Surrogate-model predictions

1. InP (F-43m), interstitial Pt atoms, q = 0, zinc-blende: estimated r2SCAN energy barrier for diffusion (excluding formation) 0.7 eV